Surrogate-model predictions

formula  method  work of separation per unit area [J/m2]
Li (110) (Im-3m) grown on Au (111) (Fm-3m)  surrogate r2SCAN+rVV10  2.36
Pnma PtGe(011) on P63/mmc Ho(10-10)  surrogate r2SCAN+rVV10  3.72